RbLaSiS4 (Pnma, No. 62), La–Rb antisite pair, charge: 0 | ML-r²SCAN+rVV10 | total energy change on exchanging the positions of two nearby atoms 2.20 eV
Ba2BiInS5 (Cmc21, No. 36), neutral vacancy on the sulfur sublattice, sulfur-rich environment | ML-r²SCAN+rVV10 | formation energy 2.34 eV